# Values estimated by a neural network for materials that may not exist

* tetragonal Ge1 Pt5 Si1 [P4/mmm]: ML-r²SCAN states at Fermi level 0.136 per eV per atom
* orthorhombic As2 Li1 Na2 Sn1 [Ibam]: ML-r²SCAN states at Fermi level 0.230 per eV per atom
* tetragonal Hf1 La1 Zn2 [P4/mmm]: ML-r²SCAN states at Fermi level 0.71 per eV per atom
* monoclinic Co1 Mg2 Ti1 [P2₁]: ML-r²SCAN states at Fermi level 0.504 per eV per atom